Properties predicted by machine learning (not calculations).

hexagonal MoN(10-10) on an orthorhombic K2PtS2(001) substrate by ML-r2SCAN+rVV10 with HSE06 band edges (remark: this method failed a lab check) => Schottky barrier to the conduction band 1.24 eV
L12 VIr3(100) grown on α-Pt2Si(100) by ML-r2SCAN+rVV10 (remark: this method failed a lab check) => work per unit area to separate the interface into two free surfaces 4.50 J/m2
Cs2Li4Fe2O5 (C2/m), (112) surface, from the bulk band edges by ML-r2SCAN+U => IP 2.77 eV
Fm-3m SrF2(110) on Pm-3m LaSn3(110) by ML-r2SCAN+rVV10 (remark: this method failed a lab check) => work per unit area to separate the interface into two free surfaces 0.77 J/m2